alumotantite (aluminium tantalate), neutral O-site vacancy, under oxygen-rich conditions
functional: ML-DFT-r2SCAN
formation energy E_f: 6.87 eV

GaN(000-1) contacted by PdSn
functional: ML-DFT-r2SCAN
areal energy density of the interface: 1.69 J m⁻²

Zn2Co3Pt (P-1, triclinic)
functional: ML-DFT-r2SCAN
formation energy per atom: -0.12 eV/atom

Fe2ZnSi (P4/mmm)
functional: ML-DFT-PBEsol
bulk modulus K: 219 GPa